Within ML-r²SCAN+rVV10 with HSE06 band edges, Co₂MnSi(110) [Fm-3m]/InGaAs₂(100) [P-4m2] [zincblende (110)] (remark: this method failed a lab check) is found to have a φBn of -0.29 eV.
Within ML-r²SCAN+rVV10 with HSE06 band edges, Ir(111) [Fm-3m]/Be₂C(111) [Fm-3m] (remark: this method failed a lab check) is found to have a φBn of 1.38 eV.
Within ML-r²SCAN+rVV10 with HSE06 band edges, I4/mcm Ni2B(110) on P-4m2 AlInAs2(100) [zincblende (110)] (remark: this method failed a lab check) is found to have a φBn of 0.67 eV.
Pm-3m PrHg(100) on Pca21 CoAsS(010) was studied in ML-r²SCAN+rVV10 with HSE06 band edges (remark: this method failed a lab check; 4f levels left out), where its φBn equals 0.75 eV.
Within ML-r²SCAN+rVV10 with HSE06 band edges, Co₂AlSi₂(11-20) [P-3m1]/ScPdSb(110) [F-43m] (remark: this method failed a lab check) is found to have a φBn of 0.36 eV.
Co₂Si(001) [Pnma]/MgAl₂C₂(10-11) [P-3m1] was studied in ML-r²SCAN+rVV10 with HSE06 band edges (remark: this method failed a lab check), where its φBn equals 1.72 eV.
Within ML-r²SCAN+rVV10 with HSE06 band edges, P63/mmc Tc(0001) on Pnma MoO3(100) (remark: this method failed a lab check) is found to have a φBn of 0.18 eV.
C2/m NbSb2(20-1) on P63mc GaN(0001)A was studied in ML-r²SCAN+rVV10 with HSE06 band edges (remark: this method failed a lab check), where its φBn equals 0.74 eV.
TaSe₃(10-1) [P2₁/m]/BaO(100) [Fm-3m] was studied in ML-r²SCAN+rVV10 with HSE06 band edges (remark: this method failed a lab check), where its φBn equals 2.55 eV.
Within ML-r²SCAN+rVV10 with HSE06 band edges, Ni₃Si(100) [Pm-3m]/PbPo(100) [Fm-3m] (remark: this method failed a lab check) is found to have a φBn of -0.29 eV.
Within ML-r²SCAN+rVV10 with HSE06 band edges, AlB₂(0001) [P6/mmm]/Si₃N₄(10-10) [P6₃/m] (remark: this method failed a lab check) is found to have a φBn of 3.49 eV.
HoTl(110) [Pm-3m]/Fe₃Al₂Si₃(001) [P-1] was studied in ML-r²SCAN+rVV10 with HSE06 band edges (remark: this method failed a lab check; 4f levels left out), where its φBn equals 0.84 eV.
Ta(110) [Im-3m]/CdSe(11-20) [P6₃mc], fit 4 was studied in ML-r²SCAN+rVV10 with HSE06 band edges (remark: this method failed a lab check), where its φBn equals -0.38 eV.
YSi₂(001) [I4₁/amd]/BaAl₂Te₄(100) [P4/nbm] was studied in ML-r²SCAN+rVV10 with HSE06 band edges (remark: this method failed a lab check), where its φBn equals 0.55 eV.
ScRh₃(100) [Pm-3m]/Si₂N₂O(010) [Cmc2₁] was studied in ML-r²SCAN+rVV10 with HSE06 band edges (remark: this method failed a lab check), where its φBn equals 3.94 eV.
TiH₂(112) [I4/mmm]/Li₃Sb(110) [Fm-3m], fit 2 was studied in ML-r²SCAN+rVV10 with HSE06 band edges (remark: this method failed a lab check), where its φBn equals 0.38 eV.